{"formula": "SrAl3Ge2", "sg": "P-6m2", "xc": "ML-r2SCAN", "remark": "without LO-TO splitting", "highest-frequency Γ mode without LO–TO splitting [cm-1]": 347}